Machine-learning estimates, not calculations

[estimated r²SCAN+rVV10] Pm-3m MgPd(100) on P-3m1 TiSe2(0001): work of interfacial separation = 1.67 J/m2
[estimated r²SCAN+rVV10] Nb₄O₅(201) on top of YZn(111): work of interfacial separation = 2.17 J/m2
[estimated r²SCAN+rVV10] CdCl₂(0001) on top of Sb₂Te₃(0001): work of interfacial separation = 0.21 J/m2
[estimated r²SCAN+rVV10] P63/mmc Zr(10-11) on I4/mcm Ta2Ni(110): work of interfacial separation = 4.45 J/m2
[estimated r²SCAN+rVV10] P6/mmm TaB2(0001) on Pm-3n Nb3Pt(110): work of interfacial separation = 5.95 J/m2
[estimated r²SCAN+rVV10] Pm-3m Ti3AlC(110) on Fm-3m Co2FeAl(110): work of interfacial separation = 4.55 J/m2
[estimated r²SCAN+rVV10] I4/mmm In(001) on Pnma SnS(100) (remark: this method failed a lab check: work of separation): work of interfacial separation = 0.45 J/m2
[estimated r²SCAN+rVV10] BaWO₄(101)/Sn(100) interface (remark: this method failed a lab check: a work of adhesion's change between two substrates): work of separation (WoS) = 0.44 J/m2
[estimated r²SCAN+rVV10] P-3m1 TiTe2(0001) on C2/m Ni3Sn4(100): work of interfacial separation = 1.18 J/m2
[estimated r²SCAN+rVV10] NiGe(001) on top of TiSi₂(010) (Cmcm): work of interfacial separation = 2.86 J/m2
[estimated r²SCAN+rVV10] I4/mmm Pt2Si(100) on P63/mmc MgMoN2(10-12) (remark: this method failed a lab check: work of separation): work of interfacial separation = 2.15 J/m2
[estimated r²SCAN+rVV10] P63/mmc Dy(0001) on Cmce KO(111) (remark: this method failed a lab check: work of separation): work of interfacial separation = 1.16 J/m2
[estimated r²SCAN+rVV10] TbMg(100) on top of CaWO₄(001) (remark: this method failed a lab check: work of separation): work of interfacial separation = 2.52 J/m2
[estimated r²SCAN+rVV10] Ti₂AlN(0001) on top of Fe₂O₃(011̄2) (remark: this method failed a lab check: work of separation): work of interfacial separation = 4.08 J/m2
[estimated r²SCAN+rVV10] I41/amd Sn(110) on Fm-3m Li3Sb(111) (remark: this method failed a lab check: work of separation): work of interfacial separation = 0.69 J/m2
[estimated r²SCAN+rVV10] Fe₄N(111) on top of β-Co(111): work of interfacial separation = 5.08 J/m2
[estimated r²SCAN+rVV10] PdCoO₂(0001) on top of Ag(110): work of interfacial separation = 2.87 J/m2
[estimated r²SCAN+rVV10] Zr₃Te(100) on top of ThOTe(001) (remark: this method failed a lab check: work of separation): work of interfacial separation = 1.2 J/m2
[estimated r²SCAN+rVV10] Pa-3 PdSb2(111) on I4/mmm WSi2(110): work of interfacial separation = 2.94 J/m2
[estimated r²SCAN+rVV10] Pnma GeSe(001) on Pnma LaGaO3(100): work of interfacial separation = 0.44 J/m2
[estimated r²SCAN+rVV10] TiRu(100) on top of AlP(110) (remark: this method failed a lab check: work of separation): work of interfacial separation = 3.17 J/m2
[estimated r²SCAN+rVV10] Sr₂ZnN₂(001) on top of MgO(100): work of interfacial separation = 0.51 J/m2
[estimated r²SCAN+rVV10] Ba₂ZnN₂(001) on top of Ba₂PCl(101̄4): work of interfacial separation = 0.62 J/m2
[estimated r²SCAN+rVV10] Fm-3m TbTe(100) on I23 Bi12GeO20(100) (remark: this method failed a lab check: work of separation): work of interfacial separation = 1.44 J/m2